La5Ge2Bi5Te3O16 [P1] by ML-r2SCAN shifted to the HSE06 gap with spin–orbit coupling => direct optical absorption onset E_onset at 10 μm⁻¹ 2.20 eV
Ca2LaAl6NiAgRu [R3m] by ML-r²SCAN => 550 nm reflectance 51.6 %